Properties predicted by machine learning for possibly hypothetical materials (not simulated directly):

We ran ML-r2SCAN on AlSiTa (space group Pnma) and found that its room-temperature resistivity is 27 micro-ohm cm.

When Ga₂Pd₂Sr (space group P4/nmm) is calculated with ML-PBEsol + SOC, the room-temperature resistivity is 35 micro-ohm cm.

We ran ML-PBEsol + SOC on Ge₃MnNi₂ (space group Cmmm) and found that its room-temperature resistivity is 27 micro-ohm cm.

When In₅La₄Sn₁₀Y₆ (space group Cm) is calculated with ML-r2SCAN, the room-temperature resistivity is 66 micro-ohm cm.

When HfInY (space group P4/ncc) is calculated with ML-r2SCAN, the room-temperature resistivity is 61 micro-ohm cm.

When BeFe₉Pd₃Tb (space group Pm3̄m) is calculated with ML-r2SCAN, the room-temperature resistivity is 21 micro-ohm cm.

When Cu₂FeO₃ (space group Pmmn) is calculated with ML-PBEsol, the room-temperature resistivity is 53 micro-ohm cm.

We ran ML-PBEsol + SOC on AgRhTa (space group P6̄2m) and found that its room-temperature resistivity is 52 micro-ohm cm.

We ran ML-r2SCAN on Mg8Al3Ni4Sn (space group F-43m) and found that its room-temperature resistivity is 18 micro-ohm cm.

When Co₂ScSn₂ (space group I4/mmm) is calculated with ML-PBEsol, the room-temperature resistivity is 35 micro-ohm cm.

When C₃Fe₄In₂PbTa₂ (space group Pm3̄m) is calculated with ML-PBEsol + SOC, the room-temperature resistivity is 55 micro-ohm cm.

When Ge₆Rh₆Zr (space group P6/mmm) is calculated with ML-PBEsol, the room-temperature resistivity is 38 micro-ohm cm.

When CoGa₅Pt₃ (space group R3m) is calculated with ML-r2SCAN, the room-temperature resistivity is 21 micro-ohm cm.

We ran ML-r2SCAN on Cr₃N₂TeZn (space group Fm3̄m) and found that its room-temperature resistivity is 88 micro-ohm cm.

When Al₇Ru₁₂Sc₂ (space group P6̄) is calculated with ML-r2SCAN, the room-temperature resistivity is 91 micro-ohm cm.

We ran ML-PBEsol on MgZr4C3 (space group P63/mmc) and found that its room-temperature resistivity is 39 micro-ohm cm.